Surrogate-model predictions

* Zr3Te (100)/MgBe2N2 (10-11) interface: estimated r²SCAN+rVV10 (remark: this method failed a lab check: work of separation) separation work 1.16 J/m²
* Th (110)/Sc2O3 (110) interface: estimated r²SCAN+rVV10 (remark: this method failed a lab check: work of separation) separation work 2.15 J/m²